formula	symmetry	case	method	remark	result
W (110) on ruthenium diboride-type OsB₂ (110)	-	-	ML-r2SCAN+rVV10	this method failed a lab check	W_sep 5.16 J m⁻²
SrTeSe₂	Pm, #6	F(Se) defect	ML-HSE06	further charges may be stable	charge-state transition level (+/0) referenced to the VBM 0.77 eV
Sc₆V₃Zn₂N₃	P1, #1	neutral Vac(N) defect, at the N-rich extreme	ML-r2SCAN	-	formation energy 4.60 eV
Ni₂Al₉	P2₁/c, #14	Al–Ni antisite pair, charge: 0	ML-r2SCAN	-	antisite pair formation energy (nearby sites) 2.01 eV
melt-quenched amorphous B-Ga-Si-P-O (cation ratio B:Ga:Si:P = 46:29:21:4)	-	-	ML-r2SCAN with HSE06's shift	a learned potential made the glass; this method failed a lab check	predicted E_g (Tauc) 5.58 eV
ilmenite-type CaSnO₃ (0001)/ScCl₃ (0001) junction	-	-	ML-r2SCAN+rVV10 with HSE06 band edges	-	valence band offset E_v(CaSnO₃) − E_v(ScCl₃) 3.02 eV
NiSi₂ (111)/single-layer antimonene	-	-	ML-r2SCAN+rVV10	-	unrelaxed work of adhesion 0.79 J m⁻²
Y₂Ni₂O₅	C2/m, #12	-	ML-HSE06	-	high-frequency dielectric constant ε_∞ 4.32
carbon (C)	P6₃/mmc, #194	dilute Mn impurity	ML-r2SCAN+rVV10	-	ΔH_sol (elemental solute reference) 5.04 eV
CuPd (110) on Ti-terminated aluminium diboride-type TiB₂ (0001)	-	-	ML-r2SCAN+rVV10	this method failed a lab check	W_sep 4.99 J m⁻²
Br2NbGe2	Immm	(121) surface	an ML model of the study of adsorption in HSE06 (starting from r2SCAN's structures)	-	chlorine adsorption energy calculated with the HSE06 hybrid functional -0.60 eV
Ga₂AsP (100) [zincblende (110)]/monoclinic HfZrO₄ (102) [ferroelectric hafnia (210)] junction	-	-	ML-r2SCAN+rVV10 with HSE06 band edges	-	valence band offset E_v(Ga₂AsP) − E_v(HfZrO₄) 3.26 eV
Ag₂NiPO₄	P1, #1	-	ML-r2SCAN	-	high-frequency dielectric constant ε_∞ 5.19
SrYZn₉Ag₃	I4/mmm, #139	-	ML-r2SCAN	-	plasma energy 4.76 eV
Ti₂CCl₂/single-layer MoSSe (Se side down)	-	-	ML-r2SCAN+rVV10	-	unrelaxed work of adhesion 0.29 J m⁻²
manganese(II) hydride (MnH₂)	P4₂/mnm, #136	-	ML-r2SCAN+U	-	effective mass of electrons 0.92 m₀